Calculated results with some random noise added

zinc-blende ZnSe [F-43m], In-on-Zn substitution adjacent to one H atom in an interstitial position by approximate HSE06 -> transition level above valence band (+2/0) 0.98 eV